Neural-network predictions (not simulated directly).

[ML-r²SCAN shifted to the HSE06 gap] RbGaCl3F3 [Cmcm]: birefringence at 589 nm = 0.5
[ML-DFT-r2SCAN] polonium dioxide [P212121, orthorhombic]: r2SCAN gap without the coupling = 2.9 eV
[ML-DFT-r2SCAN] TaMg14Rh [P4/mmm] (remark: probably metallic, and in good metals electrons carry most of the heat): minimum lattice thermal conductivity = 0.8 W/(m K)
[ML-r²SCAN+rVV10] Ba1 Br8 Cs3 Tl3 [R-3m, rhombohedral]: electron mass (in the ab plane) = 0.6 m_e